Surrogate-model predictions

According to surrogate r²SCAN+rVV10, cubic LaRu2 (100) on top of tetragonal ZrAl3 (001) has a work per unit area to separate the interface into two free surfaces of 4.03 J/m².

According to surrogate r²SCAN+rVV10, rhombohedral MgTiO3 (01-12) on top of orthorhombic MgSiN2 (010) has a work per unit area to separate the interface into two free surfaces of 3.39 J/m².

According to surrogate r²SCAN+rVV10, body-centered cubic K (110) on top of chalcopyrite CuBS2 (101) (remark: this method failed a lab check: work of separation) has a work per unit area to separate the interface into two free surfaces of 0.93 J/m².

At the surrogate r²SCAN+rVV10 level, a film of Cr (110) on BeO (10−10) (remark: this method failed a lab check: a work of adhesion's change between two substrates) shows a reversible work per unit area to separate the interface into two free surfaces of 1.4 J/m².

According to surrogate r²SCAN+rVV10, rhombohedral KLaO2 (10-14) on top of rhombohedral MgTiO3 (01-12) has a work per unit area to separate the interface into two free surfaces of 1.86 J/m².

At the surrogate r²SCAN+rVV10 level, cubic VN (100) on top of hexagonal LiPd (0001) shows a work per unit area to separate the interface into two free surfaces of 1.82 J/m².

According to surrogate r²SCAN+rVV10, a film of Cu (001) on corundum-structured Al2O3 (01−12) (remark: this method failed a lab check: a work of adhesion's change between two substrates) has a reversible work per unit area to separate the interface into two free surfaces of 1.14 J/m².

At the surrogate r²SCAN+rVV10 level, tetragonal Cu2ZnGeSe4 (101) on top of tetragonal MnO2 (110) shows a work per unit area to separate the interface into two free surfaces of 1.26 J/m².

At the surrogate r²SCAN+rVV10 level, cubic PbTe (100) on top of cubic CeO2 (111) shows a work per unit area to separate the interface into two free surfaces of 0.57 J/m².

At the surrogate r²SCAN+rVV10 level, hexagonal WSe2 (0001) on top of monoclinic Ga4GeO8 (20-1) shows a work per unit area to separate the interface into two free surfaces of 0.29 J/m².

At the surrogate r²SCAN+rVV10 level, Pbam Ru5Si3(010) on P6222 CrSi2(10-10) (remark: this method failed a lab check: work of separation) shows a work per unit area to separate the interface into two free surfaces of 4.94 J/m².

According to surrogate r²SCAN+rVV10, B2 TbZn (100) on top of rhombohedral Tl2O (0001) (remark: this method failed a lab check: work of separation) has a work per unit area to separate the interface into two free surfaces of 1.51 J/m².

At the surrogate r²SCAN+rVV10 level, Sr(001) on V-ended SrVO3(001) (cubic perovskite structure) (remark: this method has passed no lab check, and failed one on pairs that react) shows a reversible work per unit area to separate the interface into two free surfaces of 2.47 J/m².

According to surrogate r²SCAN+rVV10, rhombohedral PtTe (0001) on top of trigonal SrSb2O6 (11-20) (remark: this method failed a lab check: work of separation) has a work per unit area to separate the interface into two free surfaces of 0.4 J/m².

According to surrogate r²SCAN+rVV10, Fm-3m TbAs(100) on P6/mmm ScB2(0001) has a work per unit area to separate the interface into two free surfaces of 2.26 J/m².

According to surrogate r²SCAN+rVV10, tetragonal Mo2B (211) on top of C49 ZrSi2 (010) has a work per unit area to separate the interface into two free surfaces of 4.28 J/m².

At the surrogate r²SCAN+rVV10 level, orthorhombic CaSnO3 (010) on top of trigonal SrZn2P2 (10-11) shows a work per unit area to separate the interface into two free surfaces of 1.34 J/m².

At the surrogate r²SCAN+rVV10 level, TaN (10-10) [P-6m2] on top of cubic MgS (100) (remark: this method failed a lab check: work of separation) shows a work per unit area to separate the interface into two free surfaces of 0.41 J/m².

According to surrogate r²SCAN+rVV10, tetragonal NbTe4 (110) on top of orthorhombic Sc2Se3 (001) (remark: this method failed a lab check: work of separation) has a work per unit area to separate the interface into two free surfaces of 0.28 J/m².

At the surrogate r²SCAN+rVV10 level, rhombohedral RbLaO2 (10-14) on top of orthorhombic Y3TaO7 (010) shows a work per unit area to separate the interface into two free surfaces of 0.86 J/m².

At the surrogate r²SCAN+rVV10 level, a film of CuPd (110) on Si-terminated La2SiO5 (010) (remark: this method failed a lab check: a work of adhesion's change between two substrates) shows a reversible work per unit area to separate the interface into two free surfaces of 0.97 J/m².

According to surrogate r²SCAN+rVV10, L12 ThRh3 (100) on top of cubic ScAl3 (111) has a work per unit area to separate the interface into two free surfaces of 4.91 J/m².

At the surrogate r²SCAN+rVV10 level, F-43m NiMnSb(110) on Pnnm FeAs2(101) (remark: this method failed a lab check: work of separation) shows a work per unit area to separate the interface into two free surfaces of 2.14 J/m².

According to surrogate r²SCAN+rVV10, rhombohedral TlSbTe2 (10-14) on top of cubic K2O (110) has a work per unit area to separate the interface into two free surfaces of 0.74 J/m².

At the surrogate r²SCAN+rVV10 level, a film of Ti (0001) on ReB2 (11−20) (remark: this method has passed no lab check, and failed one on pairs that react) shows a reversible work per unit area to separate the interface into two free surfaces of 6.07 J/m².

At the surrogate r²SCAN+rVV10 level, cubic ZrB12 (100) on top of cubic NbC (100) shows a work per unit area to separate the interface into two free surfaces of 3.28 J/m².

At the surrogate r²SCAN+rVV10 level, tetragonal WSi2 (001) on top of orthorhombic Ba2PdF6 (100) (remark: this method failed a lab check: work of separation) shows a work per unit area to separate the interface into two free surfaces of 1.78 J/m².

According to surrogate r²SCAN+rVV10, orthorhombic CaTi2O4 (010) on top of monoclinic MoTe2 (001) has a work per unit area to separate the interface into two free surfaces of 0.92 J/m².

At the surrogate r²SCAN+rVV10 level, orthorhombic YF3 (010) on top of cubic SnTe (110) shows a work per unit area to separate the interface into two free surfaces of 0.37 J/m².

At the surrogate r²SCAN+rVV10 level, Fm-3m Ac(100) on P6422 TaSi2(0001) shows a work per unit area to separate the interface into two free surfaces of 2.56 J/m².

At the surrogate r²SCAN+rVV10 level, antifluorite Ir2P (110) on top of fcc Cu (111) shows a work per unit area to separate the interface into two free surfaces of 3.23 J/m².

According to surrogate r²SCAN+rVV10, Ni(001) on Re-ended ReB2(0001) (rhenium diboride structure) (remark: this method has passed no lab check, and failed one on pairs that react) has a reversible work per unit area to separate the interface into two free surfaces of 5.6 J/m².